None of the values below was calculated or measured; each is a machine-learned estimate of what the named method would yield. Some random noise has been added.

The interface segregation energy that ML-predicted r2SCAN assigns to C occupying one Si site located at the Si(001)/Rh boundary (remark: an idealized interface) is -0.1 eV.
Density functional theory with ML-predicted r2SCAN puts the energy of segregation (dopant at the optimal interface site minus dopant in the semiconductor) for a single S interstitial at the boundary between SiGe(110) and a film of LaGe (relaxed from COD 7222537) (remark: an idealized interface) at -4.5 eV.
In ML-predicted r2SCAN, the segregation energy (best interface site versus semiconductor bulk, negative values favour pile-up) associated with the Ir/Si(001) interface with Be substituting for Si (remark: an idealized interface) is -2.2 eV.
Going by ML-predicted r2SCAN, the dopant segregation energy for Te at a site normally held by Ge sitting between the YPd3 film and the Ge(001) surface (remark: an idealized interface) should be -2.1 eV.
Result for a single F interstitial at the Si(110) face beneath a layer of Al (remark: an idealized interface), ML-predicted r2SCAN level, dopant segregation energy: -1.60 eV.
The entry for the NiGa/Si(111) heterointerface hosting one As atom in place of a host Si atom (remark: an idealized interface) records the ML-predicted r2SCAN segregation energy (final minus initial energy as the dopant leaves the semiconductor interior for the best interface site) as -0.5 eV.
The short answer is that the ML-predicted r2SCAN segregation energy per dopant atom for one Mo atom in an interstitial position at the junction of TiGe2 and Si(111) (remark: an idealized interface) is -1.6 eV.
ML-predicted r2SCAN bulk-to-interface transfer energy (dopant energy at the best interface site minus that in the semiconductor) for a single C interstitial at the interface of SiGe(001) with an overlayer of LuSi (CrB type) (remark: an idealized interface): -2.5 eV.
The ML-predicted r2SCAN value of the interfacial segregation energy (energy at the preferred interface site, taking the semiconductor interior as zero) for one Pt atom in an interstitial position at the Ta2AlC/Si(111) interface (remark: an idealized interface) is about -2.47 eV.
In ML-predicted r2SCAN, the dopant segregation energy (positive if the dopant prefers the semiconductor interior to every interface site) associated with one Al atom in an interstitial position at an interface site in the Ni3Ge/Ge(110) stack (remark: an idealized interface) is -3.2 eV.
Property: interface segregation energy (referenced to the dopant inside the semiconductor, negative if the best interface site attracts it); system: the VRh/Si(001) heterointerface hosting a single Cl interstitial (remark: an idealized interface); ML-predicted r2SCAN value: -2.8 eV.
The solute segregation energy (energy with the dopant at its preferred interface site less that with it in the semiconductor) for N on a host lattice site placed at the amorphous Al0.9Mg0.1O1.45-on-SiGe(001) interface (remark: an idealized interface; a learned potential made the glass), according to ML-predicted r2SCAN, is about -1.8 eV.
